Task: estimate the ML-r2SCAN meta-GGA result for one phosphorus and one rhodium atom with their lattice sites swapped in Rh3P in Pm-3m (charge: 0).
Answer: formation energy of a close antisite pair 2.90 eV

Q: What does ML-r2SCAN with HSE06's shift give for amorphous Si-Ti-Zn-Mg-O (cation ratio Si:Ti:Zn:Mg = 54:24:12:10) (remark: a learned potential made the glass; this method failed a lab check)?
A: The predicted Tauc gap energy ET is 4.58 eV.

Q: What does an ML model of a dielectric-dependent hybrid with spin–orbit coupling give for the CaxPb1−xHfO3 (x = 0.5)–SrZrxSn1−xO3 (x = 0.5) heterointerface, (001) orientation, at the in-plane lattice constant of SrTiO3 (remark: this method failed a lab check)?
A: The conduction band lineup (SrZr0.5Sn0.5O3 measured from Ca0.5Pb0.5HfO3) is 0.87 eV.

Q: What does ML-r2SCAN+rVV10 give for RhSbTe4 in P2/m?
A: The heat of formation is -0.24 eV/atom.

Q: What does ML-HSE06 hybrid DFT give for ordered Hf0.75Ti0.25O2 in P2?
A: The static εr is 27.0.

Q: What does ML-r2SCAN with hybrid band edges give for amorphous Ca0.6Si0.4O1.4 on Si (remark: a learned potential made the glass; this method failed a lab check)?
A: The conduction band offset (CBO, Ca0.6Si0.4O1.4 relative to Si) is 1.96 eV.

Q: What does ML-r2SCAN meta-GGA give for a Ba3Lu gate on a-ZrO2 (remark: a learned potential made the glass)?
A: The work of adhesion Wad for rigid separation is 3.33 J m⁻².

Q: What does ML-r2SCAN meta-GGA give for CaSi4Au (10-10) in P63/m?
A: The surface energy is 0.81 J m⁻².

Q: What does ML-r2SCAN+rVV10 with HSE06 band edges give for orthorhombic Si2N2O(100)/rhombohedral Al4C3(0001)?
A: The valence band lineup (Si2N2O measured from Al4C3) is -3.00 eV.

Q: What does ML-r2SCAN+rVV10 with HSE06 band edges give for Sn vacancy in Ag2CdSnSe4 in I-4 (in the growth that favours it most) (remark: further charges may be stable)?
A: The E_form (EF at midgap) is 2.25 eV.

Task: estimate the ML-HSE06 hybrid DFT result for CsCaYBr6 in P-31c.
Answer: predicted electronic band gap 5.77 eV

Task: estimate the ML-HSE06 hybrid DFT result for Sr15Au2O16 in R32.
Answer: optical dielectric constant 3.64

Task: estimate the ML-r2SCAN meta-GGA result for amorphous indium-antimony-tellurium-sulfur (11 at.% In, 10 at.% Sb, 9 at.% Te and 70 at.% S) (remark: a learned potential made the glass).
Answer: low-frequency dielectric constant 14.7

Q: What does ML-r2SCAN meta-GGA give for WSi3 in I4/mmm?
A: The modulus of rigidity is 164 GPa.

Q: What does ML-r2SCAN meta-GGA give for amorphous Te48Ge33Ti19 oxide (remark: a learned potential made the glass)?
A: The low-frequency dielectric constant is 15.8.

Task: estimate the ML-r2SCAN+rVV10 with HSE06 band edges result for Na on Zn's site in CsHoZnTe3 in Cmcm (remark: further charges may be stable; 4f levels left out).
Answer: acceptor ionization energy (-/0) 0.07 eV

Q: What does ML-r2SCAN meta-GGA give for the neutral O vacancy in Tl7CdRu8O28 in R-3m (O-rich)?
A: The defect formation energy is 0.43 eV.

Task: estimate the ML-HSE06 with spin–orbit coupling result for In0.125Al0.8125Ga0.0625As/Si0.5Ge0.5 on GaAs(001) (remark: this method failed a lab check).
Answer: conduction band lineup (Si0.5Ge0.5 measured from In0.125Al0.8125Ga0.0625As) -0.31 eV

Q: What does ML-r2SCAN meta-GGA give for Ni3Y3Sn2 in Pmmm?
A: The plasma frequency is 3.32 eV.

Q: What does ML-r2SCAN+rVV10 give for BaYBeAlAg2Te6 in P21/m?
A: The bulk modulus B is 39.6 GPa.

Task: estimate the ML-HSE06 with spin–orbit coupling result for Ba2CdSe3 in Pnma.
Answer: mh 1.08 m_e

Q: What does ML-r2SCAN+rVV10 give for BaSrBi in P4/nmm?
A: The predicted electronic band gap is 0.00 eV.

Q: What does ML-r2SCAN+rVV10 give for the Rh(110)/monolayer GaTe contact?
A: The work of adhesion W_adh for rigid separation is 1.67 J m⁻².

Task: estimate the ML-r2SCAN meta-GGA result for Ag3AlS3 (010) in P21/c (from the bulk band edges).
Answer: IP 5.91 eV